Machine-learning estimates, not calculations

According to ML-estimated r2SCAN+rVV10, a face-centered cubic Ag(111)/orthorhombic LaYO3(110) stack (remark: this method failed a lab check: work of separation) has a work of separation per unit area of 0.8 J/m^2.
At the ML-estimated r2SCAN+rVV10 level, a tetragonal CuMnAs(100)/β-Co(111) stack shows a work of separation per unit area of 3.4 J/m^2.
According to ML-estimated r2SCAN+rVV10, the interface between Tl(0001) and rock salt-structured KBr(110) (remark: this method failed a lab check: a work of adhesion's change between two substrates) has an interface separation energy of 0.3 J/m^2.
At the ML-estimated r2SCAN+rVV10 level, a hexagonal Nb2AlC(0001)/α-W(111) stack shows a work of separation per unit area of 5 J/m^2.
At the ML-estimated r2SCAN+rVV10 level, a cubic LaSe(100)/cubic Y2Ti2O7(100) stack (remark: this method failed a lab check: work of separation) shows a work of separation per unit area of 1.4 J/m^2.
According to ML-estimated r2SCAN+rVV10, a Pu2C3-type Y2C3(100)/simple cubic Po(100) stack has a work of separation per unit area of 1.8 J/m^2.
At the ML-estimated r2SCAN+rVV10 level, an orthorhombic PtSi(100)/hexagonal Co(10-10) stack shows a work of separation per unit area of 3.5 J/m^2.
At the ML-estimated r2SCAN+rVV10 level, a hexagonal GaN(10-10)/rhombohedral CsICl2(10-11) stack shows a work of separation per unit area of 1.1 J/m^2.
At the ML-estimated r2SCAN+rVV10 level, a cubic LaZn(111)/AlB2-type ThNi2(0001) stack shows a work of separation per unit area of 3.3 J/m^2.
At the ML-estimated r2SCAN+rVV10 level, a tetragonal Ir3Si(101)/rhombohedral NiTiO3(10-11) stack (remark: this method failed a lab check: work of separation) shows a work of separation per unit area of 1.9 J/m^2.
At the ML-estimated r2SCAN+rVV10 level, an orthorhombic perovskite NdScO3(001)/rhombohedral BaTiO3(11-20) stack shows a work of separation per unit area of 2.9 J/m^2.
At the ML-estimated r2SCAN+rVV10 level, a cubic HfN(100)/pyrite-type PdSb2(110) stack shows a work of separation per unit area of 2 J/m^2.
At the ML-estimated r2SCAN+rVV10 level, P2/c InNbO4(110) on R-3m RbYS2(11-20) shows a work of separation per unit area of 1.1 J/m^2.
At the ML-estimated r2SCAN+rVV10 level, Fm-3m Ir(110) on P21/m MoTe2(001) shows a work of separation per unit area of 1.9 J/m^2.
According to ML-estimated r2SCAN+rVV10, Fm-3m La(110) on P6/mmm CoSn(20-21) has a work of separation per unit area of 2.7 J/m^2.
At the ML-estimated r2SCAN+rVV10 level, a hexagonal Nb2AlC(0001)/monoclinic Nb6C5(11-1) stack shows a work of separation per unit area of 4.2 J/m^2.